Surrogate-model predictions

tetragonal MgF2 (110) on a hexagonal CdS (11-20) substrate
functional: surrogate r2SCAN+rVV10
work of separation: 0.33 J/m²

cubic La (100) on a hexagonal Ti5Si3 (0001) substrate
functional: surrogate r2SCAN+rVV10
work of separation: 2.66 J/m²